Estimated by a model fitted to DFT

ML-predicted HSE06 run on zinc-blende InP in F-43m, As on P's site next to Mn on In's site finished: association energy (Fermi energy at the conduction band edge, positive if bound) = 0.18 eV
ML-estimated HSE06 run on hexagonal La2O3 in P-3m1, interstitial Mn next to interstitial N finished: association energy ((Mn_i-N_i)^• formed from Mn_i^•• + N_i′, positive if bound) = 1.15 eV
estimated HSE06 run on rutile SnO2 in P42/mnm, P on Sn's site next to a vacancy of Sn finished: association energy ((P_Sn-V_Sn)′′ formed from P_Sn^• + V_Sn′′′, positive if bound) = 2.23 eV
ML-estimated HSE06 run on BN in F-43m, Mg on B's site next to Ni on B's site finished: association energy ((Mg_B-Ni_B)^• formed from Mg_B^× + Ni_B^•, positive if bound) = 1.11 eV
estimated HSE06 run on bixbyite indium sesquioxide, As_O-N_O complex finished: association energy (neutral pair from neutral constituents, positive if bound) = 1.68 eV
surrogate HSE06 run on ordered Hf0.5Zr0.5O2 in Pc, monoclinic, P_Hf-Cu_i complex, an ordered alloy finished: association energy (Fermi energy at mid-gap, positive if bound) = 0.76 eV
ML-predicted HSE06 run on quartz (silicon(IV) oxide) in P3_221, trigonal, Be_Si-Se_O complex finished: association energy ((Be_Si-Se_O)′′ formed from Be_Si′′ + Se_O^×, positive if bound) = 0.69 eV
ML-predicted HSE06 run on β-gallia, Fe_Ga-Ni_i complex finished: association energy ((Fe_Ga-Ni_i)^•• formed from Fe_Ga^× + Ni_i^••, positive if bound) = 0.06 eV
surrogate HSE06 run on zinc blende aluminium arsenide in F-43m, cubic, O_As-Ti_Al complex finished: association energy ((O_As-Ti_Al)^•• formed from O_As^• + Ti_Al^•, positive if bound) = 0 eV
ML-predicted HSE06 run on corundum (aluminium oxide), aluminum-site nickel paired with the vanadium interstitial finished: association energy (neutral pair from neutral constituents, positive if bound) = 5.63 eV
ML-predicted HSE06 run on zircon-type hafnium(IV) silicate, F_O-Cl_i complex finished: association energy ((F_O-Cl_i)^× formed from F_O^• + Cl_i′, positive if bound) = 1.72 eV
surrogate HSE06 run on HfO2 in Pca21, Se on O's site next to Si on Hf's site finished: association energy ((Se_O-Si_Hf)^× formed from Se_O^× + Si_Hf^×, positive if bound) = 1.66 eV
ML-predicted HSE06 run on alpha-gallium mononitride, Fe_Ga-Lu_Ga complex finished: association energy ((Fe_Ga-Lu_Ga)′ formed from Fe_Ga′ + Lu_Ga^×, positive if bound) = 0.13 eV
ML-HSE06 run on zinc-blende SiGe in F-43m, Sb on Si's site next to interstitial H, an ordered alloy finished: association energy (neutral pair from neutral constituents, positive if bound) = 1.46 eV
ML-predicted HSE06 run on rutile germanium oxide in P4_2/mnm, tetragonal, germanium-site magnesium paired with the vanadium interstitial finished: association energy (neutral pair from neutral constituents, positive if bound) = 6.71 eV
estimated HSE06 run on wurtzite AlN in P63mc, Ge on Al's site next to interstitial Cr finished: association energy (neutral pair from neutral constituents, positive if bound) = 1.37 eV
ML-HSE06 run on monoclinic zirconium oxide, C_Zr-Ge_Zr complex finished: association energy ((C_Zr-Ge_Zr)′′ formed from C_Zr^× + Ge_Zr′′, positive if bound) = 0.99 eV
surrogate HSE06 run on 4H-SiC in P63mc, O on C's site next to interstitial Mn finished: association energy (neutral pair from neutral constituents, positive if bound) = 1.75 eV
estimated HSE06 run on diamond-cubic germanium in Fd-3m, cubic, In_Ge-Te_Ge complex finished: association energy ((In_Ge-Te_Ge)^• formed from In_Ge′ + Te_Ge^••, positive if bound) = 0.89 eV
ML-estimated HSE06 run on CuAu-I ordered In0.5Ga0.5As, Sc_Ga-Si_Ga complex, an ordered alloy finished: association energy (neutral pair from neutral constituents, positive if bound) = 0.01 eV
ML-estimated HSE06 run on ceria (CeO2) in Fm-3m, Zn on Ce's site next to interstitial H finished: association energy (neutral pair from neutral constituents, positive if bound) = 3.34 eV
ML-predicted HSE06 run on diamond cubic elemental silicon, Li_i-Na_i complex finished: association energy ((Li_i-Na_i)^× formed from Li_i^• + Na_i^• + 2 e⁻, positive if bound) = 0 eV
ML-HSE06 run on indium gallium zinc oxide in P2/m, monoclinic, Sc_Ga-Y_Zn complex, an ordered alloy finished: association energy (neutral pair from neutral constituents, positive if bound) = 0.09 eV
ML-predicted HSE06 run on diamond (carbon), Au_C-N_C complex finished: association energy ((Au_C-N_C)′ formed from Au_C′ + N_C^×, positive if bound) = 4.62 eV